At the ML-DFT (r2SCAN) level, K2 Mo3 O16 S1 Sc2 [Pc] shows a P-wave velocity VP of 4.50 km/s. At the ML-r²SCAN+rVV10 level, Ba2 S5 Se2 [P-1] shows a P-wave velocity VP of 3.32 km/s. At the ML-DFT (r2SCAN) level, Au4 Cu1 La1 Ni2 [R-3m] shows a P-wave velocity VP of 3.49 km/s. According to ML-DFT (r2SCAN), As1 Sc4 Te3 [I4/m] has a P-wave velocity VP of 4.68 km/s. At the ML-r²SCAN+rVV10 level, As4 S10 W3 [R3m] shows a P-wave velocity VP of 3.38 km/s. At the ML-DFT (r2SCAN) level, Ca1 Hf1 O5 Si1 [C2/c] shows a P-wave velocity VP of 6.03 km/s. According to ML-DFT (r2SCAN), Al4 In3 Zn1 [Pmna] has a P-wave velocity VP of 3.77 km/s. According to ML-DFT (r2SCAN), Hf2MgP [P21/m] has a P-wave velocity VP of 4.67 km/s. According to ML-DFT (r2SCAN), Bi1 In5 Sn2 [I4/mcm] has a P-wave velocity VP of 2.53 km/s. According to ML-DFT (r2SCAN), Cu10 Mn1 Pd3 Sb6 Zn2 [P4] has a P-wave velocity VP of 4.12 km/s. According to ML-DFT (r2SCAN), Pd7 Pt7 Sn1 Y7 [Pmm2] has a P-wave velocity VP of 4.08 km/s. At the ML-DFT (r2SCAN) level, Ir2 Rh1 Zn1 [C2/m] shows a P-wave velocity VP of 5.19 km/s. At the ML-DFT (r2SCAN) level, Er1 S3 Y1 [Pnma] shows a P-wave velocity VP of 5.03 km/s. According to ML-DFT (r2SCAN), Bi2 Mg1 Pt1 [P4/mmm] has a P-wave velocity VP of 2.85 km/s. According to ML-DFT (r2SCAN), Ru1 Si4 Y5 [P4/mmm] has a P-wave velocity VP of 5.42 km/s. According to ML-r²SCAN+rVV10, CdInPPo [R3m] has a P-wave velocity VP of 3.45 km/s. At the ML-DFT (r2SCAN) level, Hf4 Na2 O9 [P-1] shows a P-wave velocity VP of 5.07 km/s. According to ML-r²SCAN+rVV10, Ba1 K12 S25 Sb1 Y13 [R3] has a P-wave velocity VP of 5.24 km/s. At the ML-DFT (r2SCAN) level, Pr9Si6Se24I2Cl [P-1] shows a P-wave velocity VP of 3.46 km/s. According to ML-DFT (r2SCAN), Sn3Zn2Ga6 [Amm2] has a P-wave velocity VP of 3.60 km/s. At the ML-DFT (r2SCAN) level, Al1 F5 O3 Si1 Sr2 [P21/c] shows a P-wave velocity VP of 5.68 km/s. At the ML-DFT (r2SCAN) level, Ba1 Co1 Ir1 [P4/mmm] shows a P-wave velocity VP of 2.97 km/s. At the ML-DFT (r2SCAN) level, Ag1 Bi1 O4 Pd1 [Cc] shows a P-wave velocity VP of 3.98 km/s. According to ML-r²SCAN+rVV10, Rb1 Sb1 [P21/c] has a P-wave velocity VP of 2.38 km/s.